# Estimates from a network trained on simulations (not first-principles results)

LaCu2Sb3Pd2 (Pm) was studied in ML-r²SCAN+rVV10, where its E_f equals -0.54 eV/atom.

RaCa4Se5 (Immm) was studied in ML-r²SCAN+rVV10, where its E_f equals -2.26 eV/atom.

Within ML-r²SCAN, LiLa6Mn2Mo9Pd4Pt8 (P4/nmm) is found to have an E_f of -0.59 eV/atom.

Within ML-HSE, Hg4GaPSe4 (Cmc2_1) is found to have an E_f of -0.31 eV/atom.

Sr3RuP3 (P-1) was studied in ML-r²SCAN, where its E_f equals -1.04 eV/atom.

ZrBePN (P3m1) was studied in ML-r²SCANh, where its E_f equals -1.18 eV/atom.

Within ML-r²SCAN+U, Sr2Y4CuMnO10 (Cmmm) is found to have an E_f of -3.18 eV/atom.

Bi6FeSb2 (P-62m) was studied in ML-r²SCAN, where its E_f equals 0.16 eV/atom.